A fitted model's guesses for materials that may not exist.

Compound	Theory	Remark	Barrier height for holes going from the first layer to the second layer [eV]
GaAsSb (56.25% Sb)/AlGaAs (81.25% Al) heterostructure, strained to In0.125Al0.875Sb (001)	ML-HSE06 + SOC	this method failed a lab check	0.56
In0.5Al0.375Ga0.125P/Si0.5Ge0.375Sn0.125 on Ge(110)	ML-HSE06 + SOC	this method failed a lab check	-1.03
Ge/ZnS0.1875Se0.8125 on InP(001)	ML-HSE06 + SOC	this method failed a lab check	1.42
In0.1875Ga0.8125As0.625P0.375/In0.0625Al0.375Ga0.5625As0.125P0.875 on GaAs(001)	ML-HSE06 + SOC	this method failed a lab check	0.35
In0.6875Ga0.3125As/In0.125Al0.8125Ga0.0625As0.4375Sb0.5625 on InAs(110)	ML-HSE06 + SOC	this method failed a lab check	-0.03
In0.1875Ga0.8125As0.75Sb0.25/HgMgSe (18.75% Hg) heterostructure, strained to Zn0.125Cd0.875Se (001)	ML-HSE06 + SOC	this method failed a lab check	1.57
MgS0.8125Te0.1875/In0.875Al0.125P on InP(001)	ML-HSE06 + SOC	this method failed a lab check	-0.87
AlGaP (68.75% Al)/AlP heterostructure, strained to GaSb (001)	ML-HSE06 + SOC	this method failed a lab check	0.18
InGaP (12.5% In)/MgS heterostructure, strained to Al0.5Ga0.5As (001)	ML-HSE06 + SOC	this method failed a lab check	2.20
InGaP (12.5% In)/InGaP (87.5% In) heterostructure, strained to AlP0.75Sb0.25 (001)	ML-HSE06 + SOC	this method failed a lab check	-0.02
AlAsP (12.5% P)/GaAsSb (43.75% Sb) heterostructure, strained to GaAs (001)	ML-HSE06 + SOC	this method failed a lab check	-1.26
ZnCdSe (68.75% Zn)/ZnMgSe (75% Zn) heterostructure, strained to InP (110)	ML-HSE06 + SOC	this method failed a lab check	0.16
Si0.15625Ge0.8125Sn0.03125/Zn0.6875Mg0.3125S0.1875Se0.8125 heterostructure, strained to GaAs (110)	ML-HSE06 + SOC	this method failed a lab check	1.90
ZnMgS (62.5% Zn)/InAlSb (56.25% In) heterostructure, strained to GaAs (110)	ML-HSE06 + SOC	this method failed a lab check	-2.49
Al0.0625Ga0.9375As0.0625Sb0.9375/In0.5Al0.375Ga0.125As0.75Sb0.25 heterostructure, strained to AlSb (001)	ML-HSE06 + SOC	this method failed a lab check	0.42
GaSb/In0.1875Al0.6875Ga0.125As heterostructure, strained to GaSb (001)	ML-HSE06 + SOC	this method failed a lab check	0.68